Values estimated by a neural network for known or invented materials (not simulated directly):

## Al0.125Ga0.875As0.75Sb0.25/Pd interface on a (110) Ge substrate
ML-HSE06 + SOC results
remark: this method failed a lab check
electron barrier from the first layer into the second: -0.41 eV

## Si1−xGex (x = 0.5)/Si1−xGex (x = 0.375) interface on a (110) Si0.53125Ge0.46875 substrate
ML-HSE06 + SOC results
remark: this method failed a lab check
electron barrier from the first layer into the second: -0.07 eV

## Al0.125Ga0.875As0.4375Sb0.5625/In0.5Al0.5As0.3125P0.6875 interface on a (110) In0.5Al0.5As0.3125P0.6875 substrate
ML-HSE06 + SOC results
remark: this method failed a lab check
electron barrier from the first layer into the second: 0.11 eV

## Al0.875Ga0.125As0.9375P0.0625/Ge interface on a (001) GaAs substrate
ML-HSE06 + SOC results
remark: this method failed a lab check
electron barrier from the first layer into the second: -0.04 eV

## InP/In0.5Al0.25Ga0.25Sb interface on a (001) AlSb substrate
ML-HSE06 + SOC results
remark: this method failed a lab check
electron barrier from the first layer into the second: 0.62 eV

## In0.0625Al0.5Ga0.4375As/AlAs interface on a (001) Si substrate
ML-HSE06 + SOC results
remark: this method failed a lab check
electron barrier from the first layer into the second: -0.25 eV

## AlAs1−xSbx (x = 0.375)/InxAl1−xP (x = 0.875) interface on a (001) GaAs substrate
ML-HSE06 + SOC results
remark: this method failed a lab check
electron barrier from the first layer into the second: -0.07 eV

## Si1−xGex (x = 0.78125)/Si1−xGex (x = 0.84375) interface on a (110) Ge substrate
ML-HSE06 + SOC results
remark: this method failed a lab check
electron barrier from the first layer into the second: 0.00 eV

## Zn0.6875Cd0.3125Se/GaAs0.5P0.5 on Al0.0625Ga0.9375As(001)
ML-HSE06 + SOC results
remark: this method failed a lab check
electron barrier from the first layer into the second: 0.45 eV

## GaSb/HgxMg1−xSe (x = 0.4375) interface on a (001) InP substrate
ML-HSE06 + SOC results
remark: this method failed a lab check
electron barrier from the first layer into the second: -0.81 eV

## InAs/InxAl1−xAs (x = 0.375) interface on a (001) GaAs0.125Sb0.875 substrate
ML-HSE06 + SOC results
remark: this method failed a lab check
electron barrier from the first layer into the second: 0.80 eV

## In0.4375Ga0.5625P/In0.625Al0.375P on AlAs0.0625P0.9375(110)
ML-HSE06 + SOC results
remark: this method failed a lab check
electron barrier from the first layer into the second: -0.22 eV

## MgS0.5625Se0.1875Te0.25/In0.5625Ga0.4375As0.125P0.875 interface on a (001) InP substrate
ML-HSE06 + SOC results
remark: this method failed a lab check
electron barrier from the first layer into the second: -0.77 eV

## In0.4375Ga0.5625As/In0.5Ga0.5As on In0.82Al0.18As(001)
ML-HSE06 + SOC results
remark: this method failed a lab check
electron barrier from the first layer into the second: 0.01 eV

## In0.125Al0.25Ga0.625As/GaAs interface on a (001) GaP substrate
ML-HSE06 + SOC results
remark: this method failed a lab check
electron barrier from the first layer into the second: 0.07 eV

## Si1−xGex (x = 0.75)/Si1−xGex (x = 0.46875) interface on a (110) Si substrate
ML-HSE06 + SOC results
remark: this method failed a lab check
electron barrier from the first layer into the second: -0.01 eV